- a-Ge0.73Mg0.19Ti0.08O1.04N0.51: ML-r²SCAN (remark: a learned potential made the glass) formation energy -1.76 eV per atom
- NaCuNiF6 (P-31c): ML-r2SCAN+U (remark: without LO-TO splitting) highest phonon wavenumber at q = 0 (without LO–TO splitting) 517 cm-1
- SmTl2Ag3O6 (R-3m), Ag vacancy migration, ion charge: 1, path: the easiest: ML-HSE06 on a learned potential's paths migration barrier 0.55 eV
- LaIr2 deposited on ZnO(000-1): ML-r2SCAN with HSE06 band edges (remark: this method failed a lab check) barrier height ΦBn 0.05 eV